Formula; Space group; System; Functional; Remark; Result
tetragonal Sr4GeSe5; I4, no. 79; -; ML-r2SCAN+rVV10; -; formation energy -1.94 eV/atom
GaAs0.3125P0.6875/Al0.75Ga0.25As0.6875Sb0.3125 heterojunction, coherently strained to (001)-oriented InP; -; -; ML-HSE06 with spin–orbit coupling; this method failed a lab check; valence band offset (GaAs0.3125P0.6875 relative to Al0.75Ga0.25As0.6875Sb0.3125) 0.07 eV
amorphous silicon aluminum boron oxynitride (Al/(Si+Al+B) = 0.26, B/(Si+Al+B) = 0.1, N/(N+O) = 0.23); -; -; ML-r2SCAN+rVV10; a learned potential made the glass; formation energy relative to the pure elements -2.46 eV/atom
amorphous HfO2 with a crystalline W3Zr overlayer, with 7 O/nm² at the interface; -; -; ML-r²SCAN; a learned potential made the glass; unrelaxed Wad 3.27 J/m^2
hexagonal TmAuBa (10-10); P63/mmc, no. 194; -; ML-r²SCAN; -; WF 2.41 eV
triclinic Ba11Fe2O14 (-114); P-1, no. 2; -; ML-r²SCAN; -; ionization potential (IP) 2.58 eV
KTa0.25Nb0.75O3/PbTiO3 heterojunction, coherently strained to (001)-oriented KTaO3; -; -; an ML model of a dielectric-dependent hybrid with spin–orbit coupling; this method failed a lab check; conduction band offset (PbTiO3 relative to KTa0.25Nb0.75O3) 0.39 eV
orthorhombic Al2GeO4F2; Pnma, no. 62; N-on-O substitution (N_{O}); ML-HSE06; further charges may be stable; (1−/0) acceptor level above the valence band 3.29 eV
Cu(001) on Sn-ended Zr2SnC(0001) (211 MAX structure); -; -; ML-r2SCAN+rVV10; this method failed a lab check; work of separation W_sep 2.71 J/m^2
orthorhombic Ca3Hf2S7; Cmc21, no. 36; -; ML-HSE06; -; predicted band gap Eg 2.55 eV
orthorhombic TlRh2O4; Pmmn, no. 59; -; ML-r²SCAN; -; formation energy -0.90 eV/atom
SnCr4S8; P-1; -; ML-r²SCAN; -; electron effective mass m* 1.01 m0
AlAs0.0625P0.9375/Al0.1875Ga0.8125As0.75P0.25 heterojunction, coherently strained to (001)-oriented Si0.25Ge0.75; -; -; ML-HSE06 with spin–orbit coupling; this method failed a lab check; conduction band offset (Al0.1875Ga0.8125As0.75P0.25 relative to AlAs0.0625P0.9375) 0.60 eV
AmGeSbO6; P312; -; ML-r²SCAN; -; electron effective mass m* 6.9 m0
Cu with Ca in solid solution (800 K); -; -; ML-r²SCAN; -; Gibbs energy of GB segregation -1.33 eV
1L-WSe2 supported on Ti(0001); -; -; ML-r2SCAN+rVV10 with HSE06 band edges; this method failed a lab check; φBn 0.75 eV